Surrogate-model predictions

We ran ML-HSE06 on C migration by the vacancy mechanism in BeO (P63mc) (wurtzite, on Be's site, paired with a vacancy of Be, charge -2) and found that its energy barrier for diffusion (excluding formation) is 2.4 eV. We ran estimated HSE06 on interstitial Au in the +3 charge state in tetragonal ZrO2 and found that its migration barrier is 2.36 eV. We ran ML-estimated r2SCAN on migration of interstitial molybdenum in Sc2O3 (Ia-3) (bixbyite, charge +2) and found that its migration enthalpy is 2.06 eV. We ran surrogate r2SCAN on As atom at an interstitial site carrying total charge +1 in wurtzite ZnO and found that its activation energy for migration is 0.86 eV. When Zn_Si–V_Si pair in fluorite-type CoSi2 is calculated with ML-estimated r2SCAN, the migration barrier is 1.79 eV. We ran ML-predicted r2SCAN on the Br_C-V_C pair, q = -1 in C (diamond-cubic) and found that its migration enthalpy is 8.8 eV. We ran ML-r2SCAN on Cd_int in the 0 charge state in GaAs (zinc-blende) and found that its hopping barrier for long-range diffusion is 0.8 eV. We ran ML-predicted r2SCAN on Ga_C–V_C pair in TiC (Fm-3m) (rock-salt) and found that its migration barrier is 4.94 eV. We ran estimated r2SCAN on vacancy-assisted Ca on Y sites (with V_Y) in the -4 charge state in rhombohedral YOF and found that its activation energy for migration is 2.88 eV. When mobile interstitial Mn with charge 0 in GaN (P63mc) (wurtzite) is calculated with ML-HSE06, the migration energy is 0.99 eV. We ran ML-predicted r2SCAN on mobile interstitial W carrying total charge +6 in bixbyite In2O3 and found that its migration barrier is 1.79 eV. We ran estimated HSE06 on interstitial Hf atoms with charge +2 in Si (diamond-cubic) and found that its diffusion barrier is 2.02 eV. When Cl_Zr–V_Zr pair in rock-salt ZrN is calculated with ML-r2SCAN, the migration barrier is 3.28 eV. We ran ML-HSE06 on the +5 state of interstitial As in SnO (tetragonal) and found that its activation energy for migration is 1.37 eV. When interstitial germanium diffusion in ZnTe (F-43m) (zinc-blende, charge +2) is calculated with ML-predicted r2SCAN, the migration barrier is 0.72 eV. We ran ML-r2SCAN on N(i) with charge -3 in Y3Al5O12 (Ia-3d) (garnet) and found that its migration barrier is 1.38 eV. We ran surrogate r2SCAN on Se on the Ti site paired with a Ti vacancy in Ti (P63/mmc) (hcp) and found that its activation energy for migration is 0.96 eV. We ran surrogate r2SCAN on As(O) diffusing via V(O) in charge state -1 in rock-salt MgO and found that its migration barrier is 4.88 eV. When the +2 state of diffusing Fe interstitials in ZnSe (F-43m) (zinc-blende) is calculated with ML-predicted HSE06, the rate-limiting migration barrier is 0.63 eV. We ran ML-estimated r2SCAN on interstitial vanadium diffusion in rutile SnO2 (P42/mnm) (+5 charge state) and found that its migration barrier is 0.68 eV. When N_i in charge state -3 in HfO2 (monoclinic) is calculated with ML-estimated r2SCAN, the activation energy for migration is 2.34 eV. When migration of interstitial Ta in Ge (Fd-3m) (diamond-cubic, charge 0) is calculated with ML-estimated r2SCAN, the migration barrier is 1.84 eV. When Te_i [0] in YF3 (orthorhombic) is calculated with surrogate r2SCAN, the migration barrier is 0.64 eV. We ran ML-estimated r2SCAN on As hopping via vacancies in La2O3 (P-3m1) (hexagonal, on La's site, paired with a vacancy of La, charge -1) and found that its kinetic barrier to long-range diffusion is 2.23 eV.